Cu6AgPt3S7N3O9 (space group No. 9), (010) face | ML-DFT (r2SCAN) | ionisation energy 5.42 eV
bcc W, dilute Si impurity | ML-DFT (r2SCAN) | solution enthalpy referenced to the pure solute element 0.53 eV
ZrSiS–Bi2Se3 monolayer interface | ML-r²SCAN+rVV10 with HSE06 band edges (remark: this method failed a lab check) | n-type Schottky barrier -0.51 eV
Ca4SeSO2 (space group No. 99) | ML-DFT (r2SCAN) (remark: without LO-TO splitting) | highest optical phonon frequency at Γ 448 cm^-1
BaLa2Te4 (space group No. 10) | ML-r²SCAN+rVV10 | effective mass of holes 0.83 m₀
a-SiO2/a-HfO2 (oxide layer: 75% Ce + 25% Ac) | ML-DFT (r2SCAN) (remark: a learned potential made the glass; this method failed a lab check; the HfO2 is largely crystalline) | threshold voltage shift ΔV_th -0.512 V
CrGeTe3(0001) on top of ScNiBi(110) | ML-r²SCAN+rVV10 with HSE06 band edges | valence band offset E_v(CrGeTe3) − E_v(ScNiBi) -0.59 eV
La3ScO6 (space group Ia-3), (111) surface | ML-r²SCAN+rVV10 | ionisation energy 4.96 eV
Li2FeCoAs2 (space group No. 160) | ML-DFT (r2SCAN) | predicted E_g 0.00 eV
Te0.66Ta0.25Ti0.09O2.125 glass | ML-DFT (r2SCAN) (remark: a learned potential made the glass) | static dielectric constant ε_0 23.0
Ga0.13Si0.04Se0.29S0.54 glass | ML-hybrid DFT (HSE06) (remark: a learned potential made the glass) | predicted band gap (tail states excluded) 2.15 eV
Fdd2 Y3Ge5(001) on P63/mmc Rh(10-10) | ML-r²SCAN+rVV10 (remark: this method failed a lab check) | separation work 4.19 J m⁻²